# Neural-network predictions for possibly hypothetical materials (not first-principles results)

Q: What does ML-r2SCAN shifted to the HSE06 gap give for monoclinic AsCdKO$_4$ in P2$_1$/m?
A: The ideal solar conversion efficiency of a 0.5 micron thick PV cell without phonon-assisted absorption is 0.0 %.

Q: What does ML-r2SCAN+rVV10 shifted to the HSE06 gap give for monoclinic Br$_2$HgO$_2$Pb$_2$ in C2/m?
A: The ideal solar conversion efficiency of a 0.5 micron thick PV cell without phonon-assisted absorption is 1.4 %.

Q: What does ML-r2SCAN shifted to the HSE06 gap give for rhombohedral H$_{12}$K$_2$N$_6$Th in R-3c?
A: The ideal solar conversion efficiency of a 0.5 micron thick PV cell without phonon-assisted absorption is 0.0 %.

Q: What does ML-r2SCAN+U shifted to the HSE06 gap give for trigonal Be$_4$O$_9$Ti$_3$Zn$_2$ in P3?
A: The ideal solar conversion efficiency of a 0.5 micron thick PV cell without phonon-assisted absorption is 17.5 %.

Q: What does ML-r2SCAN shifted to the HSE06 gap + spin-orbit coupling give for K2SiCdBi2 in P4bm?
A: The ideal solar conversion efficiency of a 0.5 micron thick PV cell without phonon-assisted absorption is 3.7 %.

Task: estimate the ML-r2SCAN shifted to the HSE06 gap result for hexagonal B$_2$K$_3$O$_{12}$V$_3$ in P-62m.
Answer: ideal solar conversion efficiency of a 0.5 micron thick PV cell without phonon-assisted absorption 0.2 %

Q: What does ML-r2SCAN shifted to the HSE06 gap give for tetragonal Ba$_2$O$_8$SSe in P4/mbm?
A: The ideal solar conversion efficiency of a 0.5 micron thick PV cell without phonon-assisted absorption is 0.0 %.

Q: What does ML-r2SCAN shifted to the HSE06 gap give for monoclinic GaInO$_8$Zn$_5$ in P2$_1$/m?
A: The ideal solar conversion efficiency of a 0.5 micron thick PV cell without phonon-assisted absorption is 5.9 %.

Q: What does ML-r2SCAN shifted to the HSE06 gap give for orthorhombic B$_7$Li$_5$O$_{14}$Rb$_2$ in Ama2?
A: The ideal solar conversion efficiency of a 0.5 micron thick PV cell without phonon-assisted absorption is 0.0 %.

Q: What does ML-r2SCAN shifted to the HSE06 gap give for rhombohedral KS$_6$U$_2$ in R32?
A: The ideal solar conversion efficiency of a 0.5 micron thick PV cell without phonon-assisted absorption is 27.7 %.

Task: estimate the ML-r2SCAN shifted to the HSE06 gap result for Sr5Nb4O15 in P-3m1.
Answer: ideal solar conversion efficiency of a 0.5 micron thick PV cell without phonon-assisted absorption 0.0 %

Q: What does ML-r2SCAN shifted to the HSE06 gap give for monoclinic F$_5$Na$_2$OTa in Cm?
A: The ideal solar conversion efficiency of a 0.5 micron thick PV cell without phonon-assisted absorption is 0.0 %.

Q: What does ML-r2SCAN+rVV10 shifted to the HSE06 gap give for monoclinic Cl$_3$OTi in P2$_1$?
A: The ideal solar conversion efficiency of a 0.5 micron thick PV cell without phonon-assisted absorption is 1.5 %.

Task: estimate the ML-r2SCAN+rVV10 shifted to the HSE06 gap result for RaHI in P4/nmm.
Answer: ideal solar conversion efficiency of a 0.5 micron thick PV cell without phonon-assisted absorption 0.0 %

Q: What does ML-r2SCAN+rVV10 shifted to the HSE06 gap give for C10H12AgN3O6 in P-1?
A: The ideal solar conversion efficiency of a 0.5 micron thick PV cell without phonon-assisted absorption is 0.6 %.

Task: estimate the ML-r2SCAN+U shifted to the HSE06 gap result for Co2(OH)3Cl in C2/m.
Answer: ideal solar conversion efficiency of a 0.5 micron thick PV cell without phonon-assisted absorption 0.0 %

Q: What does ML-r2SCAN shifted to the HSE06 gap give for Be3CrN4 in Cc?
A: The ideal solar conversion efficiency of a 0.5 micron thick PV cell without phonon-assisted absorption is 8.1 %.

Q: What does ML-r2SCAN shifted to the HSE06 gap give for Pb3Hf2TiO9 in P3m1?
A: The ideal solar conversion efficiency of a 0.5 micron thick PV cell without phonon-assisted absorption is 0.1 %.

Task: estimate the ML-r2SCAN shifted to the HSE06 gap result for monoclinic CaCs$_3$Nb$_2$O$_8$ in C2/m.
Answer: ideal solar conversion efficiency of a 0.5 micron thick PV cell without phonon-assisted absorption 10.5 %

Task: estimate the ML-r2SCAN+rVV10 shifted to the HSE06 gap result for SnTe2S6 in C2/m.
Answer: ideal solar conversion efficiency of a 0.5 micron thick PV cell without phonon-assisted absorption 22.1 %

Q: What does ML-r2SCAN+U+rVV10 shifted to the HSE06 gap give for monoclinic Br$_6$CeFr$_2$ in C2/m?
A: The ideal solar conversion efficiency of a 0.5 micron thick PV cell without phonon-assisted absorption is 6.2 %.

Q: What does ML-r2SCAN+U shifted to the HSE06 gap give for monoclinic MnO$_{12}$Pd$_3$Re$_2$W$_2$ in P2$_1$/c?
A: The ideal solar conversion efficiency of a 0.5 micron thick PV cell without phonon-assisted absorption is 26.7 %.

Task: estimate the ML-r2SCAN shifted to the HSE06 gap result for triclinic Ba$_2$CeCs$_4$F$_{16}$Ir in P1.
Answer: ideal solar conversion efficiency of a 0.5 micron thick PV cell without phonon-assisted absorption 4.1 %

Task: estimate the ML-r2SCAN shifted to the HSE06 gap result for monoclinic Ba$_6$Ga$_4$La$_2$O$_{15}$ in P2/c.
Answer: ideal solar conversion efficiency of a 0.5 micron thick PV cell without phonon-assisted absorption 0.0 %